Machine-learning estimates, not calculations

Calculations on Si on Sn's site next to a vacancy of Sn in rutile SnO2 with estimated HSE06 yield a binding energy with the Fermi level at mid-gap of 1.09 eV.

With surrogate HSE06, we obtain for the Hf_Ca substitutional defect as a nearest neighbour of the K_i defect in fluorite CaF2 a binding energy associated with Hf_Ca(-1) + K_i(+1) → Hf_Ca–K_i(0) of 1.02 eV.

Calculations on the P_N-Si_Al complex in wurtzite AlN with ML-predicted HSE06 yield a binding energy (positive if they attract) (P_N(+1) + Si_Al(+1) → P_N–Si_Al(+2)) of -0.33 eV.

With estimated HSE06, we obtain for the S_C substitutional defect paired with substitutional Co on the C site at nearest-neighbour distance in cubic diamond (C) a binding energy evaluated at the conduction band's bottom of 2.08 eV.

With estimated HSE06, we obtain for a single Cd atom replacing Hf next to Sc occupying one Hf site in monoclinic HfO2 a binding energy of the -3 complex of -0.33 eV.

With ML-HSE06, we obtain for Ba at a site normally held by Hf as a nearest neighbour of the Li-on-Hf substitution in Hf0.5Zr0.5O2 in hafnia's polar orthorhombic form, with Hf and Zr in alternate (001) planes an equilibrium binding energy at the conduction band's bottom of -0.36 eV.

With surrogate HSE06, we obtain for substitutional Hf on the Cd site as a nearest neighbour of the Cd monovacancy in zinc-blende CdTe a binding energy for all-neutral constituents of 3.1 eV.

Calculations on the nearest-neighbour pair of Ta on the Zr sublattice and the N interstitial in monoclinic ZrO2 [P21/c] with ML-predicted HSE06 yield a fixed-charge binding energy for Ta_Zr(+1) + N_i(-2) → Ta_Zr–N_i(-1) of 0.68 eV.